# Surrogate-model predictions for materials that may not exist (not first-principles results)

We ran ML-HSE06 on C6H10AuI (P4_1) and found that its estimated band gap is 4.17 eV.
When Sb and Pr on each other's sites in Pr6SbO12 (R-3) (charge: 0) is calculated with ML-r2SCAN, the energy required to interchange two atoms on nearby lattice sites is 1.82 eV.
We ran ML-r2SCAN on K2PdCl6 (potassium hexachloropalladate(IV)) (Fm-3m) and found that its ε(0) is 6.8.
When amorphous As89Ta11 oxide is calculated with an ML model of a learned potential, the ρ_mass is 4.03 g/cc.
We ran ML-r2SCAN on largely disordered NiTi on amorphous ZrO2 with 7 O/nm² between them (remark: a learned potential made the glass) and found that its work of separation W_sep without relaxation is 4.01 J m-2.
When Ge0.06Si0.1Te0.5Se0.34 glass is calculated with ML-r2SCAN+D3 (remark: a learned potential made the glass), the energy of formation is -0.05 eV/atom.
When C5H3CuN5O2 (C2/c) (calculated at 300 K) is calculated with ML-r2SCAN, the κ_L (isotopically pure) is 1.98 W/m·K.
When a (10-17) slab of NaTaO3 (sodium tantalate) (R-3) is calculated with ML-r2SCAN+rVV10, the γ_surf is 0.79 J m-2.
When amorphous Ge38Ag25Te34Se3 is calculated with ML-r2SCAN+rVV10 (remark: a learned potential made the glass), the Young's modulus E is 39.6 GPa.
When amorphous As51Mg49 oxynitride with 21% N is calculated with an ML model of a learned potential, the ρ_mass is 3.68 g/cc.
When the interface between Cd(0001) and NaTaO3(001) is calculated with ML-r2SCAN+rVV10 with HSE06 band edges, the electron barrier height is 0.11 eV.
We ran ML-r2SCAN with HSE06 band edges on the interface between EuSi2 and Si(111) (remark: this method failed a lab check) and found that its electron barrier height is 0.54 eV.